HfZrSc2Ti2Os6 (space group P-1) | ML-r2SCAN | modulus of rigidity: 114 GPa
amorphous Hf55Si38Fe7 oxide | ML-r²SCAN+rVV10 (remark: a learned potential made the glass) | formation energy: -3.32 eV/atom
face-centered cubic Zn, isolated Sr solute atom | ML-r2SCAN | solution energy referenced to the solute's elemental chemical potential: 1.08 eV
W3Al/a-ZrO2 stack, with 4.5 O/nm² at the interface | ML-r2SCAN (remark: a learned potential made the glass) | unrelaxed work of separation: 3.44 J/m2